Learned estimates of DFT results for real and hypothetical materials (not first-principles results)

ML-r2SCAN with HSE06 band edges run on LaCo5 on AlGaN2(0001) (remark: this method failed a lab check) finished: Schottky barrier height for electrons = 1.3 eV
ML-r2SCAN with HSE06 band edges run on VH2/GaAs(100) (remark: this method failed a lab check) finished: Schottky barrier height for electrons = 0.5 eV
ML-r2SCAN with hybrid band edges run on GaN channel with an a-Zr0.7La0.3O1.85 dielectric (remark: a learned potential made the glass; this method failed a lab check) finished: electron tunneling barrier = 1.5 eV
ML-DFT-r2SCAN run on Zn2Y2O5 [R3m, #160] finished: electronic dielectric constant = 3.9
ML-DFT-r2SCAN run on KC3O4N5 [P21/c] (remark: without LO-TO splitting) finished: highest optical phonon frequency at Γ = 1938 cm⁻¹
ML-DFT-r2SCAN run on Ni2In3 on AlAs(110) finished: interface energy E_int = 1.1 J/m^2
ML-r2SCAN+rVV10 with HSE06 band edges run on rhombohedral SnSb2Te4(0001) on top of tetragonal BaSrTi2O6(110) [perovskite (100)] finished: valence band offset of the film with respect to the substrate = 2.1 eV
ML-DFT-r2SCAN run on Sc4PdPt3 [P4/mmm, #123], (104) surface finished: WF = 3.7 eV
ML-DFT-r2SCAN run on tetragonal Mg2TiO4, neutral O vacancy defect, in the oxygen-rich limit finished: formation energy E_f = 6.6 eV
ML-DFT-HSE06 run on Mg5Nb4O15 [P-3c1, #165], (10-10) surface, from the bulk band edges finished: ionization potential (IP) = 7.5 eV
ML-DFT-r2SCAN run on Ag3YS3 [R-3, #148] finished: predicted electronic band gap = 1.5 eV
ML-DFT-r2SCAN run on SrBeCdGeRu [P-31m, #162] finished: Drude plasma energy ħΩ_p = 4.2 eV
ML-r2SCAN0 run on Ra2LaRuO6 [Fm-3m, #225] (remark: without LO-TO splitting) finished: highest optical phonon frequency at Γ = 769 cm⁻¹
ML-HSE06 + spin-orbit coupling run on Al0.75Ga0.25P/Al0.0625Ga0.9375P heterojunction, (001) orientation, at the in-plane lattice constant of AlAs (remark: this method failed a lab check) finished: conduction band offset of the second layer with respect to the first layer = 0.2 eV
ML-DFT-r2SCAN run on Mo, dilute Sb impurity finished: solution energy E_sol (elemental solute reference) = 0.7 eV
ML-r2SCAN+rVV10 run on tetragonal Si3Ge(110) [diamond structure (100)]/cubic TiN(100) (remark: this method failed a lab check) finished: work of separation = 1.5 J/m^2
ML-DFT-r2SCAN run on a-Al2O3 with a SrTl metal gate (remark: a learned potential made the glass) finished: rigid work of separation = 1.9 J/m^2
ML-DFT-r2SCAN run on Ir2ZnIn [Fm-3m, #225] finished: ΔHf = -0.2 eV per atom
ML-r2SCAN with HSE06's shift run on melt-quenched amorphous Y24.3Si9Zr4.1O62.6 (remark: a learned potential made the glass; this method failed a lab check) finished: predicted Tauc bandgap Eg = 5.6 eV
ML-r2SCAN with HSE06 band edges run on RhGa on Si(110) (remark: this method failed a lab check) finished: Schottky barrier height for electrons = 0.6 eV
ML-r2SCAN+rVV10 run on La6Mn3Te4Se2 [R-3m, #166] finished: ΔHf = -1.5 eV per atom
ML-DFT-r2SCAN run on La2CaGa2 [I4mm] finished: Drude plasma energy ħΩ_p = 2.2 eV
ML-r2SCAN with HSE06 band edges run on K3BP2 [C2/c, #15], K vacancy defect (remark: further charges may be stable) finished: acceptor ionization energy (0/−) = 0.5 eV
ML-r2SCAN+rVV10 run on bilayer HfNI (remark: this method failed a lab check) finished: work of separation = 0.28 J/m^2
ML-DFT-HSE06 run on Cu2CdGeSSe3 [Cm, #8], Cu vacancy defect (remark: further charges may be stable) finished: acceptor ionization energy (0/−) = 0.0 eV
ML-r2SCAN+rVV10 run on CaY3Te3I2 [P3m1, #156] finished: shear elastic modulus = 15 GPa
ML-HSE06 + spin-orbit coupling run on Zn0.4375Cd0.5625Se/AlAs0.3125Sb0.6875 heterojunction, (001) orientation, at the in-plane lattice constant of InP (remark: this method failed a lab check) finished: conduction band offset of the second layer with respect to the first layer = 0.8 eV
ML-r2SCAN+rVV10 with HSE06 band edges run on Cmcm ZrSi2(010) on Fm-3m CaO(100) (remark: this method failed a lab check) finished: Schottky barrier height for electrons = 1.3 eV
ML-r2SCAN, quasi-harmonic to first order run on CdMg4S5 [I4/m, #87] finished: r²SCAN orientation-averaged coefficient of linear thermal expansion at room temperature = 16 ppm/°C
ML-DFT-r2SCAN run on CaZnSi [P63/mmc], (0001) surface finished: surface energy σ = 1.1 J/m^2
ML-r2SCANh run on RaSn6O13 [P-1, #2] (remark: without LO-TO splitting) finished: highest optical phonon frequency at Γ = 762 cm⁻¹
ML-r2SCAN+rVV10 run on P63/mmc WS2(0001) on Amm2 CdTiO3(100) (remark: this method failed a lab check) finished: work of separation = 0.5 J/m^2